Al2Na2TeS3 (No. 5), vacancy on the sodium sublattice (V_{Na}), in the growth limit that most favours this defect; ML-r2SCAN with HSE06 band edges (remark: further charges may be stable); formation energy with Fermi level in mid gap: 0.3 eV
HfO2 (No. 14), silver substituting for hafnium (Ag_{Hf}); an ML model of the study of a defect (r2SCAN, against HSE06's band edges, with one trapped carrier's self-interaction removed) (remark: further charges may be stable); defect's formation energy in mid-gap, under the growth that favours it: 1.6 eV
Sn2MgO3 (No. 62), silicon substituting for tin (Si_{Sn}), in the growth limit that most favours this defect; ML-r2SCAN with HSE06 band edges (remark: further charges may be stable); formation energy with Fermi level in mid gap: 2.6 eV
ZrMgN2 (No. 166), zinc substituting for zirconium (Zn_{Zr}), in the growth limit that most favours this defect; ML-r2SCAN with HSE06 band edges (remark: further charges may be stable); formation energy with Fermi level in mid gap: 3.3 eV
AlAgS2 (No. 122), strontium substituting for silver (Sr_{Ag}), in the growth limit that most favours this defect; ML-r2SCAN with HSE06 band edges (remark: further charges may be stable); formation energy with Fermi level in mid gap: 1.5 eV
Al4HgAs4Te (No. 160), chromium substituting for arsenic (Cr_{As}), in the growth limit that most favours this defect; ML-r2SCAN+rVV10 with HSE06 band edges (remark: further charges may be stable); formation energy with Fermi level in mid gap: 2.1 eV
AuLaTe2 (No. 57), zirconium substituting for lanthanum (Zr_{La}), in the growth limit that most favours this defect; ML-r2SCAN with HSE06 band edges (remark: further charges may be stable); formation energy with Fermi level in mid gap: 1.3 eV
Ta2MgBa3O9 (No. 164), lanthanum substituting for barium (La_{Ba}), in the growth limit that most favours this defect; ML-r2SCAN with HSE06 band edges (remark: further charges may be stable); formation energy with Fermi level in mid gap: -1.5 eV
Ga14As9Se28S3 (No. 1), vacancy on the arsenic sublattice (V_{As}), in the growth limit that most favours this defect; ML-r2SCAN+rVV10 with HSE06 band edges (remark: further charges may be stable); formation energy with Fermi level in mid gap: 0.5 eV
Al2SiO5 (No. 2), fluorine substituting for oxygen (F_{O}), in the growth limit that most favours this defect; ML-r2SCAN with HSE06 band edges (remark: further charges may be stable); formation energy with Fermi level in mid gap: 0.7 eV
WSe2 (No. 194), oxygen substituting for selenium (O_{Se}), in the growth limit that most favours this defect; ML-r2SCAN+rVV10 with HSE06 band edges (remark: further charges may be stable); formation energy with Fermi level in mid gap: 0.6 eV
ScY3O6 (No. 206), nitrogen substituting for oxygen (N_{O}); an ML model of the study of a defect (r2SCAN, against HSE06's band edges) (remark: further charges may be stable); defect's formation energy in mid-gap, under the growth that favours it: 1.9 eV
Ga2SiO5 (Pnma), Si on Ga's site, in the growth that favours it most; ML-r2SCAN with HSE06 band edges (remark: further charges may be stable); formation energy with Fermi level in mid gap: -0.4 eV
ZnLa2O4 (No. 64), zinc antisite on the lanthanum site (Zn_{La}), in the growth limit that most favours this defect; ML-r2SCAN with HSE06 band edges (remark: further charges may be stable); formation energy with Fermi level in mid gap: 1.2 eV
CoP2 (P21/c), Ge on P's site, in the growth that favours it most; ML-r2SCAN with HSE06 band edges (remark: further charges may be stable); formation energy with Fermi level in mid gap: 0.7 eV
NbIrBa2O6 (No. 194), potassium substituting for barium (K_{Ba}); an ML model of the study of a defect (r2SCAN, against HSE06's band edges) (remark: further charges may be stable); defect's formation energy in mid-gap, under the growth that favours it: -0.8 eV
Bi9Ba3Te3I2BrO12 (No. 2), iodine antisite on the barium site (I_{Ba}), in the growth limit that most favours this defect; ML-r2SCAN with HSE06 band edges (remark: further charges may be stable); formation energy with Fermi level in mid gap: 2.0 eV
ZrY2O5 (No. 12), zirconium antisite on the yttrium site (Zr_{Y}), in the growth limit that most favours this defect; ML-r2SCAN with HSE06 band edges (remark: further charges may be stable); formation energy with Fermi level in mid gap: -1.5 eV
MgGeO3 (No. 63), lithium at an interstitial site (Li_{i}); an ML model of the study of a defect (r2SCAN, against HSE06's band edges) (remark: further charges may be stable); defect's formation energy in mid-gap, under the growth that favours it: 1.7 eV
Be2Zn2HgTe5 (No. 119), lithium at an interstitial site (Li_{i}); an ML model of the study of a defect (r2SCAN+rVV10, against HSE06's band edges) (remark: further charges may be stable); defect's formation energy in mid-gap, under the growth that favours it: 1.2 eV
AlLaSe2O (No. 160), native oxygen interstitial (O_{i}); an ML model of the study of a defect (r2SCAN, against HSE06's band edges) (remark: further charges may be stable); defect's formation energy in mid-gap, under the growth that favours it: 2.2 eV
SnHfCuO5 (No. 9), iron at an interstitial site (Fe_{i}); an ML model of the study of a defect (r2SCAN, against HSE06's band edges) (remark: further charges may be stable); defect's formation energy in mid-gap, under the growth that favours it: 1.4 eV
CaB4O7 (No. 31), vacancy on the calcium sublattice (V_{Ca}), in the growth limit that most favours this defect; ML-r2SCAN with HSE06 band edges (remark: further charges may be stable); formation energy with Fermi level in mid gap: -1.2 eV
Ga2SrAs2 (No. 10), oxygen substituting for arsenic (O_{As}), in the growth limit that most favours this defect; ML-r2SCAN with HSE06 band edges (remark: further charges may be stable); formation energy with Fermi level in mid gap: 2.0 eV